Surrogate-model predictions:

Task: estimate the ML-HSE06 with spin–orbit coupling result for AlAs0.8125Sb0.1875/Zn0.8125Cd0.1875Se0.5625Te0.4375 on In0.375Ga0.625As(110).
Answer: predicted Eg(AlAs0.8125Sb0.1875) 1.67 eV

Task: estimate the ML-HSE06 with spin–orbit coupling result for an Al0.6875Ga0.3125As/AlAs0.0625P0.9375 heterostructure, (110) orientation, at the in-plane lattice constant of ZnS0.75Se0.25.
Answer: predicted Eg(Al0.6875Ga0.3125As) 1.35 eV

Q: What does ML-HSE06 with spin–orbit coupling give for an In0.6875Ga0.3125As/In0.5Al0.5As0.9375Sb0.0625 heterostructure, (001) orientation, at the in-plane lattice constant of In0.25Al0.75As?
A: The predicted Eg(In0.6875Ga0.3125As) is 0.497 eV.

Task: estimate the ML-HSE06 with spin–orbit coupling result for a GaSb/In0.5Al0.5As0.5625Sb0.4375 heterostructure, (001) orientation, at the in-plane lattice constant of InAs.
Answer: predicted Eg(GaSb) 0.61 eV

Task: estimate the ML-HSE06 with spin–orbit coupling result for a ZnO/Al0.4375Ga0.5625N heterostructure, (10−10) orientation, at the in-plane lattice constant of AlN.
Answer: predicted Eg(ZnO) 2.45 eV

Task: estimate the ML-HSE06 with spin–orbit coupling result for Si0.6875Ge0.3125/In0.625Al0.375P on Si0.25Ge0.75(110).
Answer: predicted Eg(Si0.6875Ge0.3125) 1.01 eV

Q: What does ML-HSE06 with spin–orbit coupling give for an In0.1875Ga0.8125As0.1875Sb0.8125/Al0.3125Ga0.6875As0.4375Sb0.5625 heterostructure, (001) orientation, at the in-plane lattice constant of InP?
A: The predicted Eg(In0.1875Ga0.8125As0.1875Sb0.8125) is 0.453 eV.

Task: estimate the ML-HSE06 with spin–orbit coupling result for an In0.875Al0.125P/GaSb heterostructure, (110) orientation, at the in-plane lattice constant of GaSb.
Answer: predicted Eg(In0.875Al0.125P) 0.83 eV

Task: estimate the ML-HSE06 with spin–orbit coupling result for an In0.5Ga0.5As/Cd0.3125Mg0.6875S0.875Te0.125 heterostructure, (001) orientation, at the in-plane lattice constant of GaSb.
Answer: predicted Eg(In0.5Ga0.5As) 0.308 eV

Task: estimate the ML-HSE06 with spin–orbit coupling result for an In0.1875Al0.125Ga0.6875As/In0.375Al0.125Ga0.5P heterostructure, (110) orientation, at the in-plane lattice constant of GaAs.
Answer: predicted Eg(In0.1875Al0.125Ga0.6875As) 1.25 eV

Task: estimate the ML-HSE06 with spin–orbit coupling result for an In0.5625Al0.4375As0.375P0.625/AlAs heterostructure, (001) orientation, at the in-plane lattice constant of GaSb.
Answer: predicted Eg(In0.5625Al0.4375As0.375P0.625) 1.14 eV

Q: What does ML-HSE06 with spin–orbit coupling give for In0.0625Al0.9375Sb/In0.25Ga0.75Sb on GaP0.625Sb0.375(001)?
A: The predicted Eg(In0.0625Al0.9375Sb) is 0.72 eV.

Q: What does ML-HSE06 with spin–orbit coupling give for GaN/In0.1875Al0.8125N on Al0.0625Ga0.9375N(0001)?
A: The predicted Eg(GaN) is 3.24 eV.

Q: What does ML-HSE06 with spin–orbit coupling give for a Si0.25Ge0.75/Si0.4375Ge0.53125Sn0.03125 heterostructure, (001) orientation, at the in-plane lattice constant of Ge?
A: The predicted Eg(Si0.25Ge0.75) is 0.80 eV.

Task: estimate the ML-HSE06 with spin–orbit coupling result for a GaAs0.5Sb0.5/In0.875Ga0.125As0.375P0.625 heterostructure, (001) orientation, at the in-plane lattice constant of InP.
Answer: predicted Eg(GaAs0.5Sb0.5) 0.73 eV

Q: What does ML-HSE06 with spin–orbit coupling give for an In0.4375Al0.375Ga0.1875As/AlAs0.875P0.125 heterostructure, (001) orientation, at the in-plane lattice constant of InP?
A: The predicted Eg(In0.4375Al0.375Ga0.1875As) is 1.20 eV.

Q: What does ML-HSE06 with spin–orbit coupling give for an Al0.5Ga0.5Sb/In0.0625Al0.9375As0.0625P0.1875Sb0.75 heterostructure, (001) orientation, at the in-plane lattice constant of GaSb?
A: The predicted Eg(Al0.5Ga0.5Sb) is 1.17 eV.

Q: What does ML-HSE06 with spin–orbit coupling give for In0.1875Al0.8125N/ZnO on GaN(0001)?
A: The predicted Eg(In0.1875Al0.8125N) is 3.66 eV.

Task: estimate the ML-HSE06 with spin–orbit coupling result for an AlAs0.6875Sb0.3125/Al0.0625Ga0.9375Sb heterostructure, (001) orientation, at the in-plane lattice constant of InP.
Answer: predicted Eg(AlAs0.6875Sb0.3125) 1.50 eV

Q: What does ML-HSE06 with spin–orbit coupling give for an AlAs0.25P0.4375Sb0.3125/In0.5625Ga0.4375P heterostructure, (110) orientation, at the in-plane lattice constant of Ge?
A: The predicted Eg(AlAs0.25P0.4375Sb0.3125) is 1.32 eV.

Q: What does ML-HSE06 with spin–orbit coupling give for a GaAs0.5Sb0.5/AlAs0.4375Sb0.5625 heterostructure, (001) orientation, at the in-plane lattice constant of In0.25Ga0.75As?
A: The predicted Eg(GaAs0.5Sb0.5) is 0.83 eV.

Task: estimate the ML-HSE06 with spin–orbit coupling result for an In0.5625Al0.125Ga0.3125P/In0.25Al0.75As heterostructure, (110) orientation, at the in-plane lattice constant of GaAs0.5625P0.4375.
Answer: predicted Eg(In0.5625Al0.125Ga0.3125P) 1.85 eV

Q: What does ML-HSE06 with spin–orbit coupling give for a Si/Si0.9375Ge0.0625 heterostructure, (001) orientation, at the in-plane lattice constant of Si0.25Ge0.75?
A: The predicted Eg(Si) is 0.60 eV.

Task: estimate the ML-HSE06 with spin–orbit coupling result for Al0.5625Ga0.4375As0.5Sb0.5/AlAs on GaAs(001).
Answer: predicted Eg(Al0.5625Ga0.4375As0.5Sb0.5) 1.15 eV